Predictions of a model fitted to DFT.

ML-r2SCAN+rVV10 run on Bi(01-12)–1L-SnSe2 interface finished: ideal work of separation (unrelaxed) = 0.41 J m⁻²
ML-r2SCAN+rVV10 run on monolayer PtS2 on HfN(100) finished: ideal work of separation (unrelaxed) = 2.63 J m⁻²
ML-r2SCAN+rVV10 run on Pb(100)–1L-antimonene interface finished: ideal work of separation (unrelaxed) = 0.38 J m⁻²
ML-r2SCAN+rVV10 run on Ir(111)–1L-PdSe2 interface finished: ideal work of separation (unrelaxed) = 2.70 J m⁻²
ML-r2SCAN+rVV10 run on Ti2CCl2–1L-WSi2N4 interface finished: ideal work of separation (unrelaxed) = 0.29 J m⁻²
ML-r2SCAN+rVV10 run on TaN(100)–1L-phosphorene interface finished: ideal work of separation (unrelaxed) = 2.99 J m⁻²
ML-r2SCAN+rVV10 run on Ca2N–1L-phosphorene interface finished: ideal work of separation (unrelaxed) = 1.83 J m⁻²
ML-r2SCAN+rVV10 run on NiTe2–1L-BiOCl interface finished: ideal work of separation (unrelaxed) = 0.23 J m⁻²